Surrogate-model predictions (not first-principles results):

Calculations on a tantalum self-interstitial (Taᵢ) in tetragonal LuO₄Ta (I4₁/a, tetragonal) with ML-DD-RSH-CAM (remark: further charges may be stable) yield an acceptor ionization energy (−1/0) of 5.93 eV. Calculations on substitutional magnesium on the bismuth site (Mg_Bi) in monoclinic BiSe₃Y (C2/m, monoclinic) with ML-HSE06 (remark: further charges may be stable) yield an acceptor ionization energy (−1/0) of 0.06 eV.